Surrogate-model predictions

C-type Y2O3, Te on the O sublattice next to Ti on the Y sublattice | ML-HSE06 (remark: shallow levels aren't counted) | depth of the +3/+1 level below the CBM: 4.21 eV